| crystal | space group | functional | largest spin moment within a sphere [μB] |
|---|---|---|---|
| triclinic C10H28Co2N2O18 | P-1 | ML-r²SCAN+U | 2.64 |
| monoclinic Mn2Ge2O7 | C2/m | ML-r²SCAN+U | 3.48 |
| cubic CoSb2S4 | Fd-3m | ML-r2SCAN | 2.20 |
| Ba2Ca3V3Fe6Si3O26 | P21/c | ML-r²SCAN+U | 3.96 |